Surrogate-model predictions

* 3C-GaP, C_P-Cl_P complex: surrogate HSE06 (remark: shallow levels aren't counted) 0/-1 transition level relative to the CBM (downward) 0.37 eV
* bulk hexagonal BN, one Ca atom in place of a host B atom directly beside a single Ca atom replacing B: estimated HSE06 complex binding energy with E_F at mid-gap 0.51 eV
* β-Si3N4, nearest-neighbor pair of a C atom at an interstitial site and a Hf atom occupying a Si site: estimated HSE06 binding energy (attraction positive) for Hf_Si(0) + C_i(+1) → Hf_Si–C_i(+1) 0.58 eV
* wurtzite BeO in P63mc, Re_Be-N_i pair: ML-estimated HSE06 (remark: shallow levels aren't counted) depth of the +1/0 level below the CBM 5.26 eV
* CaF2 in Fm-3m, Re migration by the interstitial mechanism, fluorite-type, charge +2: surrogate r2SCAN rate-limiting migration barrier 2.41 eV
* bixbyite In2O3 in Ia-3, Cu atom occupying an In site next to substitutional Ta on the In sublattice: ML-predicted HSE06 equilibrium binding energy at mid-gap 1.26 eV
* cubic Y2O3, interstitial Cu immediately neighbouring the O_i defect: ML-HSE06 complex binding energy, Cu_i(+2) + O_i(+1) → Cu_i–O_i(+3) -0.04 eV
* 2H-AlN, nearest-neighbor pair of silicon substituting for nitrogen and iron on the aluminum site: estimated HSE06 (remark: shallow levels aren't counted) ε(+4/+3) above the valence band maximum 0.46 eV